formula  symmetry  theory  index of refraction along c at a wavelength of 589 nm
RbCoSe2  No. 164  ML-r²SCAN shifted to the HSE06 gap  3.06
RbCuScCl6  No. 5  ML-r²SCAN+rVV10 shifted to the HSE06 gap  1.70